Compound  Symmetry  Case  Method  Remark  (0/-) level relative to the valence band maximum [eV]
CuFeTeS  Cc, no. 9  Cu vacancy  ML-r²SCAN with HSE06 band edges  further charges may be stable  0.05
Li2HgGa2S5  Cm, no. 8  Li-on-Ga antisite defect  ML-r²SCAN with HSE06 band edges  further charges may be stable  0.73